Estimated by a model fitted to DFT

Compound	Method	Remark	W$_{sep}$ [J m⁻²]
P63/mmc CaIn2P2(0001) on P63/mmc K3Sb(10-10)	estimated r2SCAN+rVV10	-	0.84
cubic CdTe(110) grown on cubic ZnS(110)	estimated r2SCAN+rVV10	-	0.26
cubic CoSi(100) grown on rock-salt NdTe(100)	estimated r2SCAN+rVV10	-	2.2
CsCl-type NdZn(111) grown on tetragonal InGaSb$_2$(001) [zincblende (100)]	estimated r2SCAN+rVV10	this method failed a lab check: work of separation	2.13
perovskite Ti$_3$AlC(110) grown on cubic CsBr(100)	estimated r2SCAN+rVV10	this method failed a lab check: work of separation	0.68
hexagonal Sc$_2$O$_2$S(0001) grown on cuprite Cu$_2$O(111)	estimated r2SCAN+rVV10	-	1.08
cubic ZrMo$_2$(100) grown on tetragonal Ga$_2$AsP(112) [zincblende (110)]	estimated r2SCAN+rVV10	this method failed a lab check: work of separation	3.45
cubic ScB$_{12}$(111) grown on D03 LaMg$_3$(111)	estimated r2SCAN+rVV10	-	4.24
I4/mmm HfH2(112) on Fd-3m Si(110)	estimated r2SCAN+rVV10	this method failed a lab check: work of separation	2.58
orthorhombic GeSe(100) grown on hexagonal Al$_5$C$_3$N(0001)	estimated r2SCAN+rVV10	-	0.59
AlB2-type YbSi$_2$(10$\bar{1}$1) grown on orthorhombic YCuS$_2$(100)	estimated r2SCAN+rVV10	this method failed a lab check: work of separation	0.72
Pm-3m ScRh3(100) on P63/mmc Tc(10-11)	estimated r2SCAN+rVV10	-	5.45